Rough figures, taken from calculations and perturbed at random

According to approximate HSE06, Sc on Al's site next to a vacancy of N in wurtzite AlN (P63mc) has an association energy (Sc_Al^0 + V_N^0 ⇌ (Sc_Al-V_N)^0, positive means attraction) of 1.14 eV.
At the approximate HSE06 level, the Nb–Si complex (Nb_Zr–Si_Zr) in baddeleyite (ZrO2) (remark: some electrons of Si_Zr(-2) may be the host's own) shows an association energy (Nb_Zr^-1 + Si_Zr^-2 ⇌ (Nb_Zr-Si_Zr)^-3, positive means attraction) of 0.43 eV.
According to approximate HSE06, an oxygen divacancy (V_O–V_O) in hexagonal La2O3 (remark: a level of v_O(-1) may be missing) has an association energy (V_O^-2 + V_O^-1 ⇌ (V_O-V_O)^-3, positive means attraction) of 0.12 eV.
According to approximate HSE06, the Sr–Sr complex (Sr_Hf–Sr_Hf) in polar orthorhombic HfO2 (Pca21, orthorhombic) has an association energy (Sr_Hf^-2 + Sr_Hf^-2 ⇌ (Sr_Hf-Sr_Hf)^-4, positive means attraction) of -0.86 eV.
According to approximate HSE06, the vacancy–H complex (V_Si–H_i) in beta-Si3N4 (P63/m, hexagonal) (remark: the host may rearrange around v_Si–H_i(-1); v_Si can rearrange into a lower defect) has an association energy (V_Si^-2 + H_i^+1 ⇌ (V_Si-H_i)^-1, positive means attraction) of 3.46 eV.
According to approximate HSE06, the O–Ta complex (O_S–Ta_W) in 2H-WS2 has an association energy (neutral pair from neutral constituents, positive means attraction) of 0.31 eV.
According to approximate HSE06, the Cl–Na complex (Cl_Te–Na_Cd) in sphalerite-type CdTe has an association energy (Cl_Te^+1 + Na_Cd^-1 ⇌ (Cl_Te-Na_Cd)^0, positive means attraction) of 0.86 eV.
At the approximate HSE06 level, the Al–B complex (Al_Si–B_Si) in diamond cubic Si (Fd-3m, cubic) (remark: Al_Si–B_Si(0) may not be converged) shows an association energy (neutral pair from neutral constituents, positive means attraction) of 0.4 eV.
According to approximate HSE06, the F–vacancy complex (F_O–V_O) in alpha-Al2O3 (remark: F_O–v_O(-2) has rearranged away from the named sites) has an association energy (Fermi level at the conduction band minimum, positive means attraction) of 0.81 eV.
At the approximate HSE06 level, B on Si's site next to interstitial H in Si2N2O (Cmc21) (remark: B_Si–H_i(-2) is lower with its parts further apart) shows an association energy (B_Si^-1 + H_i^-1 ⇌ (B_Si-H_i)^-2, positive means attraction) of -0.64 eV.
According to approximate HSE06, the vacancy–H complex (V_In–H_i) in monoclinic ZnGaInO4 (P2/m, monoclinic) (ordered alloy) has an association energy (Fermi level in the middle of the gap, positive means attraction) of 2.78 eV.
According to approximate HSE06, the P–S complex (P_C–S_C) in 4H-SiC (P63mc, hexagonal) has an association energy (Fermi level at the valence band maximum, positive means attraction) of -0.98 eV.
According to approximate HSE06, the Al–N complex (Al_Sc–N_O) in C-type Sc2O3 (remark: the host may rearrange around Al_Sc–N_O(+3)) has an association energy (Al_Sc^0 + N_O^+3 ⇌ (Al_Sc-N_O)^+3, positive means attraction) of 0.89 eV.
According to approximate HSE06, an oxygen divacancy (V_O–V_O) in cubic Y2O3 (Ia-3, cubic) has an association energy (Fermi level at the conduction band minimum, positive means attraction) of -0.11 eV.
According to approximate HSE06, the N–P complex (N_P–P_In) in zincblende InP has an association energy (N_P^0 + P_In^0 ⇌ (N_P-P_In)^0, positive means attraction) of 0.52 eV.
According to approximate HSE06, the Hf–N complex (Hf_Al–N_O) in rhombohedral perovskite AlLaO3 has an association energy (neutral pair from neutral constituents, positive means attraction) of 3.76 eV.
At the approximate HSE06 level, the La–vacancy complex (La_Zr–V_O) in zircon (ZrSiO4) shows an association energy (Fermi level in the middle of the gap, positive means attraction) of 1.01 eV.
At the approximate HSE06 level, Be on Ga's site next to Ti on Ga's site in β-Ga2O3 (C2/m) (remark: the host may rearrange around Be_Ga–Ti_Ga(+2)) shows an association energy (Be_Ga^+1 + Ti_Ga^+1 ⇌ (Be_Ga-Ti_Ga)^+2, positive means attraction) of -0.08 eV.
At the approximate HSE06 level, Hf on Ge's site next to Y on Ge's site in α-quartz GeO2 (P3121) (remark: the host may rearrange around Hf_Ge–Y_Ge(+1); a lower state of Hf_Ge–Y_Ge(+1) may be missing; Y_Ge can rearrange into a lower defect; the host may rearrange around Y_Ge(+1)) shows an association energy (Hf_Ge^0 + Y_Ge^+1 ⇌ (Hf_Ge-Y_Ge)^+1, positive means attraction) of 0.36 eV.
At the approximate HSE06 level, the Sn–Sn complex (Sn_Ge–Sn_Ge) in diamond-cubic Ge (Fd-3m, cubic) shows an association energy (Sn_Ge^0 + Sn_Ge^0 ⇌ (Sn_Ge-Sn_Ge)^0, positive means attraction) of -0.24 eV.
At the approximate HSE06 level, the Al–F complex (Al_Si–F_O) in tetragonal HfSiO4 (I41/amd, tetragonal) shows an association energy (Al_Si^0 + F_O^+1 ⇌ (Al_Si-F_O)^+1, positive means attraction) of 0.57 eV.
At the approximate HSE06 level, Ge on Si's site next to Mg on Si's site in alpha-quartz SiO2 (P3221) (remark: the host may rearrange around Ge_Si–Mg_Si(+2); the host may rearrange around Mg_Si(+1); a lower state of Mg_Si(+1) may be missing) shows an association energy (Fermi level at the valence band maximum, positive means attraction) of 0.92 eV.
According to approximate HSE06, the Se–Se complex (Se_As–Se_As) in cubic GaAs has an association energy (neutral pair from neutral constituents, positive means attraction) of -0.39 eV.
At the approximate HSE06 level, the Mo–Sn complex (Mo_In–Sn_In) in bixbyite In2O3 (Ia-3, cubic) shows an association energy (neutral pair from neutral constituents, positive means attraction) of -0.23 eV.
According to approximate HSE06, the Mg–Si complex (Mg_Zn–Si_Zn) in wurtzite ZnO (P63mc, hexagonal) has an association energy (Fermi level at the valence band maximum, positive means attraction) of 0.07 eV.
At the approximate HSE06 level, the Nb–H complex (Nb_Ti–H_i) in rutile TiO2 (P42/mnm, tetragonal) (remark: sensitive to the host's soft mode) shows an association energy (Fermi level at the host's own trapped hole's level, positive means attraction) of -0.27 eV.
At the approximate HSE06 level, the Al–Al complex (Al_Hf–Al_Zr) in monoclinic ZrHfO4 (Pc, monoclinic) (ordered alloy) shows an association energy (Al_Hf^-1 + Al_Zr^-1 ⇌ (Al_Hf-Al_Zr)^-2, positive means attraction) of 0.29 eV.
According to approximate HSE06, the Cd–S complex (Cd_Ga–S_P) in zincblende GaP (F-43m, cubic) has an association energy (Fermi level at the valence band maximum, positive means attraction) of 0.6 eV.
At the approximate HSE06 level, the C–Sn complex (C_Ga–Sn_Ga) in wurtzite GaN (P63mc, hexagonal) shows an association energy (Fermi level at the valence band maximum, positive means attraction) of -0.31 eV.
According to approximate HSE06, Be on B's site next to a vacancy of B in BN (F-43m) (remark: Be_B–v_B can rearrange into a lower defect) has an association energy (Fermi level at the valence band maximum, positive means attraction) of 0.87 eV.